Estimates, from a fitted model

Columns: ML-estimated band gap [eV]; ML-estimated Debye temperature [kelvin]; ML-estimated linear thermal expansivity [10⁻⁶/K]; ML-estimated Young's modulus [GPa]; ML-estimated bulk modulus [gigapascals]
Ba3NaF7: 9.86 294 24.3 63 54
BaLa2PdO5: 2.63 339 10.9 140 121
Nd1.4Sc0.6Ta2O9: 4.37 421 7.2 183 159
Ga0.57In0.43N: 1.96 497 4.4 209 162
Na3BiO3: 3.10 285 23.4 56 37.3
bismuth selenochloride (BiSeCl): 1.52 149 20.4 32.3 30.0
ordered Ba0.5Ca0.5Cl2: 7.52 229 24.9 35.3 31.5
Ba3As3ClO10 (Pca21): 4.88 308 15.2 68 59
In0.19Al0.81NO0.05: 4.20 725 4.4 262 183
EuZnSi0.8Sn0.2S4: 2.52 274 11.1 61 47.2
As4S9.9Se0.1: 2.36 195 23.8 21.7 11.1
ZnNi3O4 (Pm-3n): 3.36 542 11.5 203 186
Mg2AgTe4In: 1.69 176 5.4 35.6 37.4
CuS3AsHg: 1.54 207 11.7 49.9 44.6
Pr1.82Bi0.18Ru2O6.94 (Fd-3m): 0.24 450 7.8 188 178
Mg3Ta3N7: 2.05 503 8.3 319 192